Surrogate-model predictions

compound  symmetry  system  functional  result
cubic GaP  -  B at a Ga site next to a Cl atom occupying a P site  estimated HSE06  pair binding energy (B_Ga(0) + Cl_P(0) → B_Ga–Cl_P(0)) 0.53 eV
bixbyite In2O3  -  nearest-neighbor pair of a Re_In substitution and an Al atom occupying an In site  ML-estimated HSE06  binding energy (positive if they attract) (Al_In(0) + Re_In(+3) → Al_In–Re_In(+3)) 0.21 eV
alpha-GaN  -  Ge on Ga's site next to Mn on Ga's site  ML-predicted HSE06  binding energy evaluated at mid-gap 0.52 eV
m-ZrO2  -  nearest-neighbor pair of an O atom at an interstitial site and Mg at a Zr site  ML-predicted HSE06  binding energy at E_F = mid-gap 0.22 eV
3C-SiC  -  single Si vacancy immediately neighbouring one Cl atom in place of a host C atom  estimated HSE06  complex binding energy, Cl_C(+3) + v_Si(-1) → Cl_C–v_Si(+2) 4.39 eV
wurtzite AlN  -  Sc substituting for Al in the first coordination shell of substitutional As on the N site  estimated HSE06  binding energy at E_F = mid-gap -0.05 eV
beta-Si3N4  -  Ta_Si-C_i pair  surrogate HSE06  binding energy (positive if they attract) (Fermi level at the valence band's top) -0.99 eV
diamond cubic Si  Fd-3m  Ge on Si's site next to vanadium (V, which isn't a vacancy) on Si's site  ML-estimated HSE  pairing energy for neutral defects (positive if bound) 0.1 eV
zinc-blende GaSb  F-43m  Fe replacing a Ga atom beside B replacing a Ga atom  estimated HSE06  fixed-charge binding energy (q = -1) 0.01 eV
β-Ga2O3  -  O vacancy paired with interstitial Li  estimated HSE06  energy lowering upon pairing, v_O(0) + Li_i(+1) → v_O–Li_i(+1) 0.17 eV
α-quartz SiO2  -  C occupying one O site paired with Be at a site normally held by Si at nearest-neighbour distance  estimated HSE06  pair binding energy at total charge -1 2.56 eV
hafnon, HfSiO4  -  substitutional Sr on the Hf site next to Te on the O sublattice  estimated HSE06  energy lowering upon pairing, Sr_Hf(-2) + Te_O(+1) → Sr_Hf–Te_O(-1) 1.46 eV
h-BN  P63/mmc  Cl occupying one N site as a nearest neighbour of the Ni-on-B substitution  surrogate HSE06  stabilization energy of the pair in Cl_N(+2) + Ni_B(-1) → Cl_N–Ni_B(+1) 3.83 eV
Si2N2O  Cmc21  complex of a single Cr interstitial and one Al atom in place of a host Si atom at nearest-neighbour separation  ML-HSE06  charge-neutral pair binding energy 4.06 eV
In0.5Ga0.5As, with In and Ga in alternate (001) planes (the real alloy is mostly random)  -  Be replacing an In atom next to substitutional Ca on the Ga sublattice  surrogate HSE06  binding energy (positive if they attract) (Be_In(-1) + Ca_Ga(-1) + h⁺ → Be_In–Ca_Ga(-1)) 0.2 eV
monoclinic HfO2  P21/c  F interstitial and the Nb-on-Hf substitution on neighbouring sites  ML-estimated HSE06  pair binding energy at total charge 0 0.35 eV